Estimates, from a fitted model

Take the ML-estimated melting temperature T_m of Rh3Mn2O2 to be 1551 K.
Take the ML-estimated band gap of Zn0.91Mn0.09Te to be 2.25 eV.